Estimated by a model fitted to DFT

ML-predicted r2SCAN+rVV10 run on C2/m Nb6C5(11-1) on P4/mmm CuAu(101) finished: ideal work of separation (W_sep) = 2.9 J/m2
ML-predicted r2SCAN+rVV10 run on C2/m NbAs2(20-1) on P-3m1 BaMg2Bi2(0001) (remark: this method failed a lab check: work of separation) finished: ideal work of separation (W_sep) = 1.1 J/m2
ML-predicted r2SCAN+rVV10 run on hexagonal Cd(10-11)/rhombohedral HgIn(01-12) interface finished: ideal work of separation (W_sep) = 1.1 J/m2
ML-predicted r2SCAN+rVV10 run on A15 W(111)/cubic BeS(111)B interface (remark: this method failed a lab check: work of separation) finished: ideal work of separation (W_sep) = 2.9 J/m2
ML-predicted r2SCAN+rVV10 run on Pm-3m ErMg(100) on I4/mmm Rb2HgO2(001) (remark: this method failed a lab check: work of separation) finished: ideal work of separation (W_sep) = 1.1 J/m2
ML-predicted r2SCAN+rVV10 run on α-Ti3SiC2(0001)/orthorhombic MgB4(001) interface (remark: this method failed a lab check: work of separation) finished: ideal work of separation (W_sep) = 4.7 J/m2
ML-predicted r2SCAN+rVV10 run on tetragonal FePt(101)/orthorhombic AuSn4(010) interface finished: ideal work of separation (W_sep) = 2.4 J/m2
ML-predicted r2SCAN+rVV10 run on P4mm BaTiO3(210) on F-43m AlAs(110) finished: ideal work of separation (W_sep) = 1 J/m2